Estimates, from a fitted model

For each compound: ML-estimated formation enthalpy [eV/atom]; ML-estimated bulk modulus K [gigapascals]; ML-estimated Young's modulus [GPa]; ML-estimated melting temperature [kelvins]
RbCuBr<sub>3</sub> = -1.14 15 18.9 707
K<sub>3</sub>SbO<sub>4</sub> = -1.85 42 49.2 1358
Y<sub>4</sub>N<sub>2</sub>Br<sub>3</sub> = -1.93 49 71 1556
Ag<sub>2</sub>MoPd (Pm-3m, #221) = 0.17 150 141 1363
K<sub>6</sub>Mo<sub>11</sub>O<sub>36</sub> = -2.06 27 38.9 906
Gd1.96Dy0.04O3 = -3.79 130 154 2501
SnS9 = -0.15 12 22.6 490
AlSeBr = -1.23 14 20.6 873
Dy<sub>0.64</sub>La<sub>1.36</sub>Zr<sub>2</sub>O<sub>7</sub> = -3.86 160 217 2455
RbFe(SO4)2 = -1.77 34 62 1002
HoV<sub>2</sub> = 0.01 90 62 1502
GdB<sub>2</sub> = -0.66 150 288 2340
NaGe<sub>4</sub>I<sub>7</sub>O<sub>5</sub> = -1.09 16 21.5 638
Ba<sub>0.38</sub>Mg<sub>0.62</sub>O = -3.03 110 155 2060
DyRhO3 = -2.50 200 212 2045
Mg<sub>2</sub>As<sub>1.1</sub>P<sub>0.9</sub>O<sub>7</sub> = -2.51 110 151 1504
Pt<sub>2</sub>MnGa = -0.61 180 129 1503
YNi<sub>2</sub>Sn = -0.56 110 98 1555
CrGaNi<sub>6</sub> = -0.17 190 231 1469
Ag6V10Se33 = -0.48 40 39.7 998
K<sub>2</sub>NaF<sub>6</sub> = -1.96 24 26.9 574
TmTe2 = -1.24 61 74 1602
DyAlNi3Au = -0.56 140 165 1553
Ba<sub>3</sub>In<sub>2</sub>N<sub>4</sub> = -0.57 70 89 1374